TiC(100)/1L MoSi₂N₄ junction; ML-r²SCAN+rVV10 with HSE06 band edges (remark: this method failed a lab check); electron barrier 0.77 eV
Ba₂CrN₂ (C2/m, #12); ML-r2SCAN meta-GGA; shear modulus 22.9 GPa
La₃Ta₂P₂N₄ (I4/mmm, #139); ML-r2SCAN meta-GGA; shear modulus 72 GPa
SrCaEr₆Co₁₄Si₁₄ (Pmm2, #25); ML-r2SCAN meta-GGA; shear modulus 79 GPa
Cu₂SiSeS₂ (Imm2, #44), phosphorus replacing silicon (P(Si)), in the growth that favours it most; ML-r²SCAN with HSE06 band edges (remark: further charges may be stable); formation energy with Fermi level in mid gap 1.96 eV
monolayer SnS on TiC(100); ML-r²SCAN+rVV10; unrelaxed work of separation 0.70 J/m²
melt-quenched amorphous 40ZnO-40SnO₂-20HfO₂ (mol%); ML-r²SCAN+rVV10 (remark: a learned potential made the glass); Young's modulus 122 GPa
Mg₃Rh₂H₁₂ (Pn3̄, #201); ML-DD-r²SCANH with spin-orbit coupling; estimated band gap 4.45 eV
Ho8Cr7MoO32 (I222); ML-HSE06 hybrid DFT (remark: 4f levels left out); estimated band gap 1.85 eV
In0.6875Al0.3125As/ZnSe0.4375Te0.5625 on GaSb(001); ML-HSE06+SOC (remark: this method failed a lab check); hole barrier from the first layer into the second 0.16 eV
MgAgAu2 (Fm-3m), (311) surface; ML-RPBE; adsorption energy of N by RPBE 1.83 eV
Cs₂Co₂I₃F₃ (P4̄m2, #115); ML-r²SCAN+U+rVV10 (remark: without LO-TO splitting); highest zone-center phonon 359 cm-1
AGSe (I4̄2d, #122), strontium replacing silver (Sr(Ag)); ML-r²SCAN with HSE06 band edges (remark: further charges may be stable); transition level above valence band (+1/0) 1.39 eV
RuAl(110)/1L MoSe₂ junction; ML-r²SCAN+rVV10 with HSE06 band edges (remark: this method failed a lab check); electron barrier 0.82 eV
Ca₄MgSe₅ (R3̄m, #166); ML-HSE06 hybrid DFT; estimated band gap 3.01 eV
amorphous Ga38Te42Se20; ML-r²SCAN with HSE06's shift (remark: a learned potential made the glass; this method failed a lab check); estimated Tauc gap 1.10 eV
In₃GaAs₄ (Pnna, #52), arsenic vacancy (V(As)), in the growth that favours it most; ML-r²SCAN with HSE06 band edges (remark: further charges may be stable); formation energy with Fermi level in mid gap 1.67 eV
LaMoSbO₆ (P2₁/m, #11); ML-r²SCAN+U and HSE06; static dielectric constant 14.2
Tl₂SrAs₂O₇ (R3̄m, #166); ML-HSE06 hybrid DFT; estimated band gap 4.81 eV
bilayer Zr2PS2; ML-r²SCAN+rVV10 (remark: this method failed a lab check); work of separation 0.327 J/m²
Ta(111)/1L PbI₂ junction; ML-r²SCAN+rVV10 with HSE06 band edges (remark: this method failed a lab check); electron barrier -0.10 eV
CdZn₂Se₃ (Cc, #9), iron replacing zinc (Fe(Zn)); an ML model of the study of a defect (r²SCAN+rVV10, against HSE06's band edges) (remark: further charges may be stable); defect's formation energy in mid-gap, under the growth that favours it 0.23 eV
SrPbV₂O₈ (C2/c, #15), oxygen vacancy (Vac(O)) diffusion, ion charge: -2, path: the easiest; ML-HSE06 on a learned potential's paths; migration barrier 0.68 eV
amorphous Sn41W27Zn20In12 oxide; ML-r²SCAN with HSE06's shift (remark: a learned potential made the glass; this method failed a lab check); estimated Tauc gap 3.55 eV
Na₃PdF₈ (R3̄m, #166), (0001) face; ML-r2SCAN meta-GGA; surface energy 0.26 J/m2
I-42d CuBSe2(101) on R3m MoS2(0001); ML-r²SCAN+rVV10 with HSE06 band edges; valence offset (film less substrate) 0.56 eV
VPd2 on GaP(001); ML-r2SCAN meta-GGA; interface energy 0.26 J/m²
CsAuCl₃(001) (I4/mmm)/LaAlO₃(100) (Pm3̄m) heterostructure; ML-r²SCAN+rVV10 with HSE06 band edges; valence offset (film less substrate) 0.87 eV
K₃TaTe₃S (R3m, #160); ML-r2SCAN meta-GGA (remark: without LO-TO splitting); highest zone-center phonon 392 cm-1
Ti₃AuSb₅ (P4̄2₁m, #113); ML-DFT (PBEsol); resistivity at 300 K 55 μΩ cm
Y2MgZn6 (P-3m1); ML-r2SCAN meta-GGA; plasma frequency 4.75 eV
Gd3BiO7 (P-1); ML-r²SCAN+U; bulk modulus 143 GPa